## ZnIn2SiN4 (C2/m)
ML-r²SCAN results
static relative permittivity: 12.9

## DyNbO4 (I41/a)
ML-r²SCAN results
static relative permittivity: 18.9

## NiPtTeO6 (P42nm)
ML-r2SCAN+U and HSE06 results
static relative permittivity: 10.1

## Sr2MgBiSb (Cmc21)
ML-r2SCAN and r2SCAN+rVV10 results
static relative permittivity: 15.4

## Sr10La7YO20F4 (C2/c)
ML-r²SCAN results
static relative permittivity: 19.2

## LaLuO3 (P63/mmc)
ML-r²SCAN results
static relative permittivity: 24.0

## C6H11ClNO2Rh (P-1)
ML-r2SCAN and r2SCAN+rVV10 results
static relative permittivity: 3.86

## LaY3Ti4O12 (Pm)
ML-r²SCAN results
static relative permittivity: 22.9

## SrB2(P2O7)2 (P-1)
ML-r2SCAN+U and HSE06 results
static relative permittivity: 6.23

## C10H16N6S (P-1)
ML-r2SCAN and r2SCAN+rVV10 results
static relative permittivity: 4.12

## Sm3Dy3ReMoO14 (P21/m)
ML-r2SCAN and PBEsol+U results
static relative permittivity: 22.6

## Mg2TaMoO6 (P21/m)
ML-r2SCAN and HSE06 results
static relative permittivity: 24.0

## ScCuPdS3 (P212121)
ML-r²SCAN results
static relative permittivity: 21.3

## Zn8Fe2O5(AsO4)4 (C2)
ML-r2SCAN+U and HSE06 results
static relative permittivity: 9.0

## PtIn6K2O8 (Fm-3m)
ML-r²SCAN results
static relative permittivity: 12.7

## C-type Dy2O3
ML-PBE0 results
static relative permittivity: 12.6